Estimates for ideal, clean interfaces

{"formula": "Au(100) (Fm3̄m) on a ZrGe(010) (Pnma) substrate", "xc": "ML-r²SCAN+rVV10", "work of separation (WoS) [J m⁻²]": 2.73}
{"formula": "Li(110) deposited on PbWO₄(001)", "xc": "ML-r²SCAN+rVV10", "remark": "this method failed a lab check: a work of adhesion's change between two substrates", "interfacial cleavage energy [J m⁻²]": 1.47}
{"formula": "I4/mmm WSi2(001) on Pm-3m HoMg(100)", "xc": "ML-r²SCAN+rVV10", "work of separation (WoS) [J m⁻²]": 3.54}
{"formula": "YRh₂(111) (Fd3̄m) on a PdCu₃(111) (Pm3̄m) substrate", "xc": "ML-r²SCAN+rVV10", "work of separation (WoS) [J m⁻²]": 3.35}
{"formula": "GaN(100) (F4̄3m) on an AlSb(100) (F4̄3m) substrate", "xc": "ML-r²SCAN+rVV10", "work of separation (WoS) [J m⁻²]": 3.48}
{"formula": "Sn(101) (I4₁/amd) on an Al(110) (Fm3̄m) substrate", "xc": "ML-r²SCAN+rVV10", "work of separation (WoS) [J m⁻²]": 1.25}
{"formula": "W(111) (Im3̄m) on a NbN(101̄2) (P6̄m2) substrate", "xc": "ML-r²SCAN+rVV10", "work of separation (WoS) [J m⁻²]": 4.76}
{"formula": "NdPt₂(110) (Fd3̄m) on a CaNb₂O₆(010) (Pbcn) substrate", "xc": "ML-r²SCAN+rVV10", "remark": "this method failed a lab check: work of separation", "work of separation (WoS) [J m⁻²]": 1.61}
{"formula": "LaZn(110) (Pm3̄m) on a Pd₁₆S₇(110) (I4̄3m) substrate", "xc": "ML-r²SCAN+rVV10", "work of separation (WoS) [J m⁻²]": 3.43}
{"formula": "CoSn₂(100) (I4/mcm) on a BaCu₂Se₂(100) (Pnma) substrate", "xc": "ML-r²SCAN+rVV10", "remark": "this method failed a lab check: work of separation", "work of separation (WoS) [J m⁻²]": 1.36}
{"formula": "P63/mmc Sc2O2S(0001) on P63/mmc MoTe2(0001)", "xc": "ML-r²SCAN+rVV10", "work of separation (WoS) [J m⁻²]": 0.43}
{"formula": "Ta(110) (Im3̄m) on a BiF₃(101) (Pnma) substrate", "xc": "ML-r²SCAN+rVV10", "remark": "this method failed a lab check: work of separation", "work of separation (WoS) [J m⁻²]": 2.41}
{"formula": "Dy₂O₂Te(101) (I4/mmm) on a PbS(110) (Fm3̄m) substrate", "xc": "ML-r²SCAN+rVV10", "work of separation (WoS) [J m⁻²]": 0.62}
{"formula": "MoO₂(001) (P4₂/mnm) on an InNbO₄(110) (P2/c) substrate", "xc": "ML-r²SCAN+rVV10", "remark": "this method failed a lab check: work of separation", "work of separation (WoS) [J m⁻²]": 1.67}
{"formula": "Al(110) (Fm3̄m) on a Sb₂TeSe₂(0001) (R3m) substrate", "xc": "ML-r²SCAN+rVV10", "remark": "this method failed a lab check: work of separation", "work of separation (WoS) [J m⁻²]": 0.45}
{"formula": "P4/mbm V3B2(201) on P4/mmm NbIr(110)", "xc": "ML-r²SCAN+rVV10", "work of separation (WoS) [J m⁻²]": 5.42}
{"formula": "P63/mmc K3As(0001) on C2/m MnPS3(001)", "xc": "ML-r²SCAN+rVV10", "work of separation (WoS) [J m⁻²]": 0.5}
{"formula": "LaRh(001) (Cmcm) on a ZrRu(100) (Pm3̄m) substrate", "xc": "ML-r²SCAN+rVV10", "work of separation (WoS) [J m⁻²]": 3.23}
{"formula": "Ti₃AlC(100) (Pm3̄m) on an YbSi₂(112̄0) (P6/mmm) substrate", "xc": "ML-r²SCAN+rVV10", "work of separation (WoS) [J m⁻²]": 2.77}
{"formula": "Cs₂PbCl₆(100) (Fm3̄m) on a CaO₂(001) (I4/mmm) substrate", "xc": "ML-r²SCAN+rVV10", "work of separation (WoS) [J m⁻²]": 0.2}
{"formula": "Pnma FeB(001) on Fd-3m LaRh2(110)", "xc": "ML-r²SCAN+rVV10", "work of separation (WoS) [J m⁻²]": 3.24}
{"formula": "Ca(001) deposited on TiN(110)", "xc": "ML-r²SCAN+rVV10", "remark": "this method has passed no lab check, and failed one on pairs that react", "interfacial cleavage energy [J m⁻²]": 2.52}
{"formula": "La(001) on YPO4(100) (zircon structure)", "xc": "ML-r²SCAN+rVV10", "remark": "this method failed a lab check: a work of adhesion's change between two substrates", "interfacial cleavage energy [J m⁻²]": 1.13}
{"formula": "Im-3m Li(110) on Fd-3m LiGa(110)", "xc": "ML-r²SCAN+rVV10", "work of separation (WoS) [J m⁻²]": 1.36}
{"formula": "Ir₃Si₄(100) (Pnma) on a ScPt₃(100) (Pm3̄m) substrate", "xc": "ML-r²SCAN+rVV10", "work of separation (WoS) [J m⁻²]": 4.4}
{"formula": "Hf(0001) on TiAl-ended Ti3AlN(001) (antiperovskite structure)", "xc": "ML-r²SCAN+rVV10", "remark": "this method has passed no lab check, and failed one on pairs that react", "interfacial cleavage energy [J m⁻²]": 3.55}
{"formula": "TlBr(110) (Pm3̄m) on a P(010) (Cmce) substrate", "xc": "ML-r²SCAN+rVV10", "work of separation (WoS) [J m⁻²]": 0.34}
{"formula": "MgF₂(101) (P4₂/mnm) on a CaGa₄O₇(100) (C2/c) substrate", "xc": "ML-r²SCAN+rVV10", "work of separation (WoS) [J m⁻²]": 1.43}
{"formula": "KI(100) (Fm3̄m) on a MnTe(0001) (P6₃/mmc) substrate", "xc": "ML-r²SCAN+rVV10", "work of separation (WoS) [J m⁻²]": 0.17}
{"formula": "P63/mmc Re(0001) on P4/nmm CaHBr(001)", "xc": "ML-r²SCAN+rVV10", "remark": "this method failed a lab check: work of separation", "work of separation (WoS) [J m⁻²]": 0.32}
{"formula": "PbTe(110) (Fm3̄m) on a BP(100) (F4̄3m) substrate", "xc": "ML-r²SCAN+rVV10", "work of separation (WoS) [J m⁻²]": 0.85}
{"formula": "Hf₃Al₃C₅(0001) (P6₃/mmc) on a LiZn(111) (Fd3̄m) substrate", "xc": "ML-r²SCAN+rVV10", "work of separation (WoS) [J m⁻²]": 1.89}